Sc₃CoSiTe₂ (100) surface [C2, #5]
functional: ML-RPBE
RPBE ΔE_ads(*S): -1.93 eV

La₂PdZrS₅ (100) surface [Cmc2₁, #36]
functional: ML-RPBE
RPBE ΔE_ads(*S): -0.58 eV

PdSbSe₄ (001) surface [C2/m, #12]
functional: ML-r²SCAN
E_ads(H) from r2SCAN: 0.07 eV

Hf₄Ti₃V₁₈Mo₂W₃ (12-30) surface [P-6, #174]
functional: ML-RPBE
RPBE ΔE_ads(*H): -0.97 eV